compound; space group; system; theory; remark; result
β-Bi2O3/β-Al1.5In0.25Ga0.25O3 heterojunction grown on β-In0.25Ga1.75O3(−201); -; -; an ML model of a dielectric-dependent hybrid + spin-orbit coupling; this method failed a lab check; hole barrier from the first layer into the second 1.33 eV
B3FeMo2O12; C2/c, No. 15; (100) facet, from the bulk band edges; ML-r2SCAN meta-GGA; -; ionization potential 8.32 eV
a-PSiTiBOx (P:Si:Ti:B = 57:17:16:10); -; -; ML-r2SCAN with HSE06's shift; "a learned potential made the glass; this method failed a lab check"; predicted Tauc gap 4.31 eV
IrPt3Al2; Pmma, No. 51; (013) facet; ML-r2SCAN meta-GGA; -; work function 5.10 eV
TiN(001) on top of Al2SiO5(101); -; -; ML-r2SCAN+rVV10; this method failed a lab check; work of separation 0.90 J/m²
Ba3Pt2O7; I4/mmm, No. 139; -; ML-HSE06 with spin-orbit coupling where it matters, over all directions; -; mean electron effective mass 0.53 electron masses
KAu(IO3)4; C2, No. 5; -; ML-HSE06 hybrid DFT; -; electronic permittivity 3.68
PbGe2O6; Pbcn, No. 60; -; ML-r2SCAN meta-GGA; -; electronic permittivity by r2SCAN 5.16
BaHgTe2; I4/mcm, No. 140; -; ML-r2SCAN+rVV10; -; hole mass 0.60 m_e
Zn0.1875Cd0.3125Mg0.5S/SiGe (50% Ge) heterojunction grown on Si(001); -; -; ML-HSE06 + spin-orbit coupling; this method failed a lab check; electron barrier from the first layer into the second 0.02 eV
Ca2CoTi4Sn2; I4/mmm, No. 139; (001) facet; ML-r2SCAN meta-GGA; -; surface energy 0.44 J/m²
YNiSb(110) grown on LaSF(001); -; -; ML-r2SCAN+rVV10 with HSE06 band edges; -; valence offset (film less substrate) 2.42 eV
La6CdTl5; Cmmm; (112) surface; ML-r2SCAN meta-GGA; -; surface energy 0.80 J/m²
LaGa2 on GaN(000-1); -; -; ML-r2SCAN with HSE06 band edges; this method failed a lab check; electron barrier 1.02 eV
Zn30MnCrO32; P4/mmm, No. 123; -; ML-r2SCAN+U; -; hole mass 11.9 m_e
a-Sr-Si-Sc-O-N (cation ratio Sr:Si:Sc = 55:23:22, N/(N+O) = 0.4); -; -; an ML model of a learned potential; -; density 3.99 g/cm³
a-SiYOx (Si:Y = 57:43); -; -; ML-r2SCAN meta-GGA; a learned potential made the glass; formation energy -3.30 eV/atom
YGe2N3; P6322, No. 182; (10-11) facet, from the bulk band edges; ML-r2SCAN meta-GGA; -; ionization potential 4.35 eV
Cd2GaSbSe2; Cmc21, No. 36; (190) facet; ML-r2SCAN+rVV10; -; surface energy 0.48 J/m²
Sc4Sn3O12; P-1, No. 2; (112) facet; ML-r2SCAN meta-GGA; -; ionization potential 6.90 eV
Sc7VW8C4; R-3m, No. 166; -; ML-r2SCAN meta-GGA; -; bulk modulus 170 GPa
amorphous As51Si30Sn10Zr9 oxide; -; -; ML-r2SCAN+rVV10; a learned potential made the glass; formation energy -2.17 eV/atom
Sr2Ga2CoCuPt2; Amm2, No. 38; -; ML-r2SCAN meta-GGA; -; plasma frequency 2.84 eV
BiOBr monolayer in contact with HfSiS; -; -; ML-r2SCAN+rVV10; -; unrelaxed work of separation 0.23 J/m²